RbCrPd5Se (space group P-1) by ML-DFT-r2SCAN -> shear modulus 21 GPa